InSb3(PO4)6 in R3; ML-DFT-r2SCAN; optical permittivity ε_opt: 2.77
tetragonal intermetallic CrPt6Sn in #123; ML-DFT-HSE06; estimated bandgap energy: 0.00 eV
AgInS2 in I-42d, (110) surface, from the bulk band edges; ML-DFT-HSE06; ionization potential (IP): 6.40 eV
non-crystalline Zr-Mg-Al-O (cation ratio Zr:Mg:Al = 61:33:6); ML-r²SCAN+rVV10 (remark: a learned potential made the glass); mass per unit volume: 4.75 g/cm3
cubic intermetallic Ca4Os7Hf6 in #229; ML-DFT-r2SCAN; bulk modulus K: 127 GPa
orthorhombic zirconium oxide (ZrO2) in #29, copper at an interstitial site (Cu_i); an ML model of the study of a defect (r²SCAN, against HSE06's band edges) (remark: further charges may be stable); defect formation energy (DFE) with E_F at the center of the band gap, under defect-favoring growth conditions: 3.26 eV
Mg2CdTeSe2 in Cmc21, (110) surface; ML-r²SCAN+rVV10; specific surface energy: 0.46 J m⁻²
AgRu2S4 in Fd-3m; ML-r²SCAN+rVV10; bulk modulus K: 120 GPa